amorphous Hf<sub>0.83</sub>Ta<sub>0.09</sub>Si<sub>0.08</sub>O<sub>x</sub>; ML-r2SCAN+rVV10 (remark: a learned potential made the glass); ΔE<sub>form</sub>: -3.60 eV per atom